# Output of a DFT surrogate for possibly hypothetical materials (not first-principles results)

ML-r2SCAN+rVV10 run on kesterite AgCuZnSnSe₄ finished: vibrational Helmholtz free energy at 200 K = -8.0 meV per atom
ML-r²SCAN run on trigonal Rh₂Co₃Ga (P-3m1) finished: vibrational Helmholtz free energy at 200 K = 14.9 meV per atom
ML-r²SCAN run on rhombohedral ZrNb(VO₄)₃ (R3c) finished: vibrational Helmholtz free energy at 200 K = 59.2 meV per atom
ML-r2SCAN+U run on SrMnTeO6 (P312) finished: vibrational Helmholtz free energy at 200 K = 63.4 meV per atom